Values estimated by a neural network for real and hypothetical materials (not simulated directly):

[ML-r2SCAN+rVV10 with HSE06 band edges] CaGeN2(110)/ZnAl2S4(110) junction: valence offset (film less substrate) = 0.86 eV
[ML-r2SCAN+rVV10 with HSE06 band edges] BaSe3(101)/RuTe2(110) junction: valence offset (film less substrate) = -0.09 eV
[ML-r2SCAN+rVV10 with HSE06 band edges] Pnma CaTiO3(100) on I-42d CuGaS2(101): valence offset (film less substrate) = -2.72 eV
[ML-r2SCAN+rVV10 with HSE06 band edges] Pnma SrZrO3(010) on P21/c ZrO2(11-1): valence offset (film less substrate) = 0.08 eV